Estimates for ideal, clean interfaces

According to ML-estimated r²SCAN+rVV10, the hexagonal InN(11-20)/orthorhombic CuSbS2(001) interface has a work of separation per unit area of 1.2 J m-2.